Neural-network predictions (not first-principles results).

Ti3Ir2C2 in #166 by ML-r2SCAN → average sound velocity 3.91 km s⁻¹